Crystal  Symmetry  System  Theory  Remark  Result
K<sub>3</sub>NaHg<sub>2</sub>I<sub>2</sub>Br<sub>6</sub>  P2<sub>1</sub>2<sub>1</sub>2  -  ML-r2SCAN+rVV10  -  effective mass (holes) 2.5 mₑ
tetragonal MnGa(001)/cubic CaS(100) Schottky contact  -  -  ML-r2SCAN+rVV10 with HSE06 band edges  this method failed a lab check  Schottky barrier Φ<sub>n</sub> 0.6 eV
BaMoO<sub>3</sub>  P6<sub>3</sub>/mmc  Se<sub>i</sub>  an ML model of the study of a defect (r2SCAN, against HSE06's band edges)  further charges may be stable  E<sub>f</sub>(defect) at E<sub>F</sub> = (E<sub>V</sub> + E<sub>C</sub>)/2 for the most favorable chemical potentials 5.3 eV
melt-quenched amorphous Si<sub>18</sub>Sn<sub>17</sub>Te<sub>65</sub>  -  -  ML-r2SCAN+rVV10  a learned potential made the glass  ρ 5.1 g/cm^3
KEuCu<sub>2</sub>S<sub>4</sub>  R-3m  -  ML-r2SCAN+rVV10  -  Drude plasma frequency 2.1 eV
AmV<sub>3</sub>P<sub>4</sub>W<sub>2</sub>O<sub>21</sub>  P1  -  ML-r2SCAN+U  -  enthalpy of formation -2.5 eV atom⁻¹
cubic ZnGa<sub>2</sub>O<sub>4</sub>(100) on a hexagonal CuScO<sub>2</sub>(11-20) substrate  -  -  ML-r2SCAN+rVV10 with HSE06 band edges  -  valence band offset of ZnGa<sub>2</sub>O<sub>4</sub> with respect to CuScO<sub>2</sub> -2.6 eV
K<sub>2</sub>UO<sub>2</sub>(BO<sub>3</sub>)  P1  (001) surface, from the bulk band edges  ML-r2SCAN+U  -  ionization potential 3.0 eV
GaSb<sub>0.5625</sub>As<sub>0.4375</sub>/In<sub>0.5</sub>Al<sub>0.1875</sub>Ga<sub>0.3125</sub>As<sub>0.5</sub>Sb<sub>0.5</sub> heterostructure, strained to GaSb (001)  -  -  ML-HSE06 + SOC  this method failed a lab check  valence band offset of GaAs<sub>0.4375</sub>Sb<sub>0.5625</sub> with respect to In<sub>0.5</sub>Al<sub>0.1875</sub>Ga<sub>0.3125</sub>As<sub>0.5</sub>Sb<sub>0.5</sub> 0.2 eV
melt-quenched amorphous 60.1SiO<sub>2</sub>-19.6La<sub>2</sub>O<sub>3</sub>-11.2Al<sub>2</sub>O<sub>3</sub>-9.1P<sub>2</sub>O<sub>5</sub> (mol%)  -  -  ML-DFT (r2SCAN)  a learned potential made the glass  ε<sub>s</sub> 9
amorphous SiO2/HfO2 with an oxide layer of Nb, at 3.6×10¹⁴ cations/cm²  -  -  ML-DFT (r2SCAN)  a learned potential made the glass; this method failed a lab check; the HfO2 is largely crystalline  threshold voltage shift -0.24 V
Hf<sub>3</sub>Ti<sub>3</sub>Mo<sub>2</sub>N<sub>12</sub>  Cmc2<sub>1</sub>  V<sub>N</sub><sup>×</sup>, N-rich conditions  ML-DFT (r2SCAN)  -  energy of formation 0.7 eV
ZnMnSe<sub>2</sub>  R3m  -  ML-r2SCAN+rVV10  without LO-TO splitting  highest optical phonon frequency at Γ 237 cm^-1
Ge<sub>7</sub>Si<sub>9</sub>  Pm  T = 300 K  ML-DFT (r2SCAN)  -  k<sub>L</sub> (no isotope scattering) 41 W/mK
VGa<sub>3</sub>Mo<sub>2</sub>Pt<sub>18</sub>  I4/m  -  ML-DFT (r2SCAN)  -  Drude plasma frequency 2.7 eV
monolayer SnO on Os(0001)  -  -  ML-r2SCAN+rVV10  -  unrelaxed interfacial cleavage energy 2.0 J/m²